Approximate values from a learned model (not simulated directly):

P-3m1 CaMg2As2(10-11) on I41/amd ZrSiO4(110) by ML-r2SCAN+rVV10 with HSE06 band edges -> valence offset (film less substrate) 5.08 eV
R-3m YOF(0001) with a F-43m BN(100) overlayer by ML-r2SCAN+rVV10 with HSE06 band edges -> valence offset (film less substrate) 2.23 eV
Fm-3m SrSe(100) on Fm-3m SnSe(100), fit 2 by ML-r2SCAN+rVV10 with HSE06 band edges -> valence offset (film less substrate) -1.54 eV
P3_121 Te(10-10) with an I4/mmm Ca2ZnN2(001) overlayer by ML-r2SCAN+rVV10 with HSE06 band edges -> valence offset (film less substrate) -0.10 eV